ML-r2SCAN+rVV10 predicts that a-Si₀.₇₂B₀.₂₈O₀.₂₈N₁.₀₅₃ (remark: a learned potential made the glass) has a density of 2.76 g/cm³.